1. interface of GaP1−xSbx (x = 0.375) with GaP1−xSbx (x = 0.125), pseudomorphic on GaAs(001): ML-HSE06 with spin–orbit coupling (remark: this method failed a lab check) electron barrier from the first layer into the second -0.23 eV
2. In0.5625Ga0.4375As/ZnS0.3125Te0.6875 on InP(001): ML-HSE06 with spin–orbit coupling (remark: this method failed a lab check) electron barrier from the first layer into the second 0.95 eV
3. interface of InxAl1−xAs (x = 0.5625) with ZnS0.25Se0.4375Te0.3125, pseudomorphic on InP(110): ML-HSE06 with spin–orbit coupling (remark: this method failed a lab check) electron barrier from the first layer into the second 0.02 eV
4. In0.8125Al0.1875P0.8125Sb0.1875/InP on GaSb(110): ML-HSE06 with spin–orbit coupling (remark: this method failed a lab check) electron barrier from the first layer into the second -0.17 eV
5. In0.4375Ga0.5625Sb/In0.125Ga0.875Sb on Al0.8125Ga0.1875Sb(001): ML-HSE06 with spin–orbit coupling (remark: this method failed a lab check) electron barrier from the first layer into the second 0.02 eV
6. interface of MgSe1−xTex (x = 0.375) with ZnxMg1−xTe (x = 0.5625), pseudomorphic on MgTe(001): ML-HSE06 with spin–orbit coupling (remark: this method failed a lab check) electron barrier from the first layer into the second 0.17 eV
7. interface of InxAl1−xAs (x = 0.25) with AlAs1−xSbx (x = 0.9375), pseudomorphic on InP(001): ML-HSE06 with spin–orbit coupling (remark: this method failed a lab check) electron barrier from the first layer into the second 0.10 eV
8. interface of Ge with AlxGa1−xAs (x = 0.3125), pseudomorphic on GaAs(001): ML-HSE06 with spin–orbit coupling (remark: this method failed a lab check) electron barrier from the first layer into the second 0.20 eV
9. In0.625Ga0.375As0.875P0.125/In0.0625Al0.9375As on InAs(001): ML-HSE06 with spin–orbit coupling (remark: this method failed a lab check) electron barrier from the first layer into the second 0.76 eV
10. interface of CdxMg1−xS (x = 0.3125) with Si1−xGex (x = 0.5625), pseudomorphic on Al0.5625Ga0.4375As(001): ML-HSE06 with spin–orbit coupling (remark: this method failed a lab check) electron barrier from the first layer into the second -0.15 eV
11. interface of InxGa1−xN (x = 0.125) with AlxGa1−xN (x = 0.625), pseudomorphic on Al0.1875Ga0.8125N(10−10): ML-HSE06 with spin–orbit coupling (remark: this method failed a lab check) electron barrier from the first layer into the second 0.98 eV
12. interface of Si1−xGex (x = 0.75) with Si1−xGex (x = 0.125), pseudomorphic on Ge(110): ML-HSE06 with spin–orbit coupling (remark: this method failed a lab check) electron barrier from the first layer into the second -0.38 eV
13. interface of AlxGa1−xAs (x = 0.8125) with Zn0.1875Cd0.1875Mg0.625S0.3125Se0.6875, pseudomorphic on GaAs(001): ML-HSE06 with spin–orbit coupling (remark: this method failed a lab check) electron barrier from the first layer into the second -0.27 eV
14. interface of InAs1−xSbx (x = 0.0625) with CdS, pseudomorphic on In0.875Al0.125As(001): ML-HSE06 with spin–orbit coupling (remark: this method failed a lab check) electron barrier from the first layer into the second 0.36 eV
15. interface of AlxGa1−xSb (x = 0.875) with AlAs1−xSbx (x = 0.9375), pseudomorphic on GaSb(110): ML-HSE06 with spin–orbit coupling (remark: this method failed a lab check) electron barrier from the first layer into the second 0.01 eV
16. interface of ZnS1−xSex (x = 0.625) with InxGa1−xAs (x = 0.3125), pseudomorphic on Ge(110): ML-HSE06 with spin–orbit coupling (remark: this method failed a lab check) electron barrier from the first layer into the second -0.27 eV